A fitted model's guesses for possibly hypothetical materials (not simulated directly):

* MgSe0.75S0.25/In0.875Al0.125As0.375P0.625, (001) orientation, at the in-plane lattice constant of GaAs: ML-HSE06 + SOC (remark: this method failed a lab check) E_v(MgS0.25Se0.75) - E_v(In0.875Al0.125As0.375P0.625) -1.71 eV
* triclinic CrV3Se6 [#2]: ML-r2SCAN, quasi-harmonic to first order average linear CTE at 300 K (r2SCAN) 15.0 ×10⁻⁶ K⁻¹
* cubic Ca3SnO [#221]: ML-DFT-HSE06 ε_inf 13.8
* MgCd2ZnTe4 [I-4], (110) surface: ML-r2SCAN+rVV10 surface energy σ 0.44 J/m2
* Sn(100) on Si-ended La2SiO5(010) (X1 oxyorthosilicate structure): ML-r2SCAN+rVV10 with HSE06 band edges electron barrier height 2.24 eV
* non-crystalline Al0.46Mg0.39Ta0.15O1.455: ML-DFT-HSE06 (remark: a learned potential made the glass) estimated E_g including tail states 5.11 eV
* orthorhombic CuAlSi2As4(110) [#31], from the bulk band edges: ML-DFT-HSE06 E_vac − E_VBM 5.03 eV
* cubic antiperovskite Ca3PN: ML-DFT-r2SCAN r2SCAN-calculated ε_inf 7.39